Machine-learning estimates, not calculations

compound & method & work of separation W$_{sep}$ [J m-2] \\
\hline
orthorhombic Ti$_{3}$B$_{4}$(001) deposited on hexagonal Be(10$\bar{1}$1) & surrogate r2SCAN+rVV10 & 3.18 \\
cubic NiAl(110) deposited on tetragonal Ta$_{3}$B$_{2}$(111) & surrogate r2SCAN+rVV10 & 3.79 \\